Formula, Space group, System, Theory, Remark, CBM depth below vacuum [eV]
AgPO2, Imm2, "(100) surface, from the bulk band edges", ML-r2SCAN+rVV10, -, 3.79
Sr3Al4O9, "P-1, No. 2", "(010) surface plane, from the bulk band edges", ML-r2SCAN, -, 1.23
Mo2CCl2, P-3m1, "(01-12) surface, from the bulk band edges", ML-HSE06, -, 4.21
SrCu2O3, "Pmmn, No. 59", "(110) surface plane, from the bulk band edges", ML-HSE06, -, 2.89
Co2CuO4, Imma, "(110) surface, from the bulk band edges", ML-r2SCAN+U, -, 4.80
Cs2MnSe2, "Ibam, No. 72", "(010) surface plane, from the bulk band edges", ML-r2SCAN+rVV10, -, 0.65
Dy(OH)3, "P63/m, No. 176", "(21-30) surface plane, from the bulk band edges", ML-r2SCAN, 4f levels left out, 1.40
Ba3HfZr2N6, "C2/m, No. 12", "(11-2) surface plane, from the bulk band edges", ML-r2SCAN, -, 2.01
HgIn4As4Te, "R3m, No. 160", "(11-20) surface plane, from the bulk band edges", ML-HSE06, -, 4.97
Mg4N2O9, "C2/c, No. 15", "(001) surface plane, from the bulk band edges", ML-HSE06, -, 2.79
Al2Se3, P21/c, "(010) surface, from the bulk band edges", ML-HSE06, -, 3.27
Zn3SSe2, Cc, "(010) surface, from the bulk band edges", ML-HSE06, -, 3.70
Li2O3, "C2/c, No. 15", "(100) surface plane, from the bulk band edges", ML-r2SCAN+rVV10, -, 2.99
MnOCl, Pmmn, "(110) surface, from the bulk band edges", ML-r2SCAN+U+rVV10, -, 6.00
La4AlRhO8, "Cmmm, No. 65", "(100) surface plane, from the bulk band edges", ML-HSE06, -, 1.61
CoPtGa2O6, P21, "(110) surface, from the bulk band edges", ML-HSE06, -, 4.36
Sr4ScMoO8, "P2/m, No. 10", "(100) surface plane, from the bulk band edges", ML-HSE06, -, 1.85
K3TbF6, "Fm-3m, No. 225", "(110) surface plane, from the bulk band edges", ML-HSE06, 4f levels left out, 0.47
RbBiP2S7, P21/c, "(12-2) surface, from the bulk band edges", ML-r2SCAN+rVV10, -, 3.53
Pb2OF2, "C2/m, No. 12", "(010) surface plane, from the bulk band edges", ML-r2SCAN+rVV10, -, 2.36
chalcopyrite MgSnSb2, -, "(001) surface plane, from the bulk band edges", ML-r2SCAN+rVV10, -, 4.22
GeO2, Fm-3m, "(210) surface, from the bulk band edges", ML-r2SCAN, -, 5.71
LiBr, P63mc, "(20-21) surface, from the bulk band edges", ML-r2SCAN+rVV10, -, 1.89
Lu(TeO3)Br, Pnma, "(010) surface, from the bulk band edges", ML-HSE06, -, 3.07